Surrogate-model predictions for materials that may not exist:

crystal, symmetry, system, theory, remark, result
tetragonal KNaTe, P4/nmm, (101) surface, an ML model of the study of adsorption in HSE06+D4 (starting from r2SCAN's structures), -, "H* adsorption energy ΔE_ads (hybrid DFT, HSE06+D4) 1.41 eV"
"amorphous HfO2/crystalline Tc interface, interfacial oxygen 4.5 nm⁻²", -, -, ML-r2SCAN meta-GGA, a learned potential made the glass, unrelaxed W_sep 2.30 J/m²
"ZrSi2(010) [Cmcm]/Sr3As4(010) [Fdd2], coincidence cell 2", -, -, ML-r2SCAN+rVV10, this method failed a lab check, interface separation energy 1.45 J/m²
amorphous Hf90Zr10 oxynitride with 6% N, -, -, ML-r2SCAN meta-GGA, a learned potential made the glass, static relative permittivity 20.5
monoclinic Ge5TeO4, C2/m, -, ML-HSEsol, -, predicted E_gap 0.16 eV
orthorhombic ZrIr2Pd2, Cmmm, -, ML-r2SCAN meta-GGA, -, shear elastic modulus 104 GPa
orthorhombic Sc6IrAg5, Cmmm, (110) surface, ML-r2SCAN meta-GGA, -, work function 3.33 eV
Zn0.4375Cd0.5625Se/Zn0.75Cd0.25S0.5Te0.5 heterojunction (substrate: InP(001)), -, -, ML-HSE06 + SOC, this method failed a lab check, barrier height for electrons going from the first layer to the second layer 0.59 eV